This document contains no calculations or measurements, only machine-learned estimates of what each named method would give. Some random noise has been added.

The ML-r²SCAN best-site segregation energy (interface minus semiconductor interior) for an interface between TaS₂ and Si (100) containing an extra zinc atom between lattice sites (remark: an idealized interface) is -2.95 eV.
As for a missing oxygen atom neighboring substitutional cobalt on the gallium site (V_O–Co_Ga) in monoclinic InGaZnO₄ (IGZO) (P2/m, ordered alloy structure), the binding energy Eb (neutral pair from neutral constituents, energy cost of separating the pair) with ML-HSE06 comes out at 0.43 eV.
In the ML-r²SCAN description of the nitrogen interstitial at the boundary between SiGe (100) and a film of Pd₂Ge (remark: an idealized interface), the energy of segregation (dopant at the optimal interface site minus dopant in the semiconductor) is about -1.88 eV.
Using ML-HSE06, we find that the Eb (positive = bound) for neutral defects for Zn_i–Sb_Si in diamond cubic silicon is about -0.2 eV.
For the interstitial trapping energy (energy before capture minus energy after, neutral charge states throughout) of a vacancy whose nearest neighbours include one Mg in Si with an interstitial vanadium atom attached, ML-HSE06 yields 2.5 eV.
For the zirconium interstitial trapped by a single In4V defect in diamond cubic silicon (Fd$\bar{3}$m) (remark: all defects neutral), the interstitial trapping energy at the ML-HSE06 level of theory is 1.2 eV.
The ML-HSE06 value of the complex binding energy (energy released on pairing) for neutral defects for a substitutional Na atom adjacent to a Hf interstitial defect (Na_Si–Hf_i) in Si (elemental silicon) is 3.23 eV.
At the ML-HSE06 level, the capture energy (drop in energy on adding one neutral interstitial to the neutral cluster) for the MgV cluster in Ge with one silver atom in an interstitial position attached is 2.5 eV.
The table lists the ML-HSE06 trap binding energy (last interstitial only, all species neutral, positive if trapped) for an interstitial manganese atom added to the vacancy-centred Sb3V cluster in diamond cubic Si (Fd-3m) as about 1.71 eV.
For a single zirconium interstitial at the PtGe₂/Si (110) interface (remark: an idealized interface), the ML-r²SCAN segregation energy (best interface site versus semiconductor bulk, negative values favour pile-up) is -2.5 eV.
For the nearest-neighbour pair of a single nickel adatom and a single molybdenum adatom in monolayer MoS₂, the pair dissociation energy (energy needed to split the neutral pair into isolated neutral defects) at the ML-HSE06 level of theory is 2.2 eV.
With the ML-HSE06 functional, the complex binding energy (neutral pair from neutral constituents, positive = bound) for the S(i)–Ta(i) center in alpha-aluminum oxide (R-3c) works out to about 6.9 eV.
Next is tetragonal zirconia-structured ZrO₂ (101) covered first with boron at a coverage of 2/3 ML and then with Mo (110) (remark: not checked against measurements), where ML-r²SCAN puts the work of separation at 1.24 J/m^2.
Question: For the vacancy-dopant cluster N2AsV in diamond-cubic Ge (Fd-3m), what is the full dissociation energy (cost of separating the cluster into a vacancy and individual dopants, all neutral) in ML-HSE06? Answer: 5.0 eV.
